Predictions of a model fitted to DFT for real and hypothetical materials (not calculations):

Ti2Pd on BeTe(001) by ML-r²SCAN → interfacial energy σ 0.65 J/m2
ErPt3 on 3C-SiC(110) by ML-r²SCAN → interfacial energy σ 1.56 J/m2
CuS contact to Si (001), with Sb segregation by ML-r²SCAN → interfacial energy σ 0.31 J/m2
CoSn2 on O-terminated diamond(111) by ML-r²SCAN → interfacial energy σ -2.52 J/m2
NiB on AlGaSb2(001) by ML-r²SCAN → interfacial energy σ 0.63 J/m2
ScRu on Ga2AsP(001) by ML-r²SCAN → interfacial energy σ -0.49 J/m2
Co2Si on N-terminated diamond(111) by ML-r²SCAN → interfacial energy σ 4.95 J/m2
CoSn2 contact to 4H-SiC (0001) by ML-r²SCAN → interfacial energy σ 1.36 J/m2
Lu3Si5 on AlSb(001) by ML-r²SCAN → interfacial energy σ 0.45 J/m2
Ti3Pt5 contact to ZnO (000-1) by ML-r²SCAN → interfacial energy σ -0.55 J/m2
Zr3Si2 contact to H-terminated diamond (001) by ML-r²SCAN → interfacial energy σ 2.17 J/m2
VN contact to Ge (110) by ML-r²SCAN → interfacial energy σ 1.09 J/m2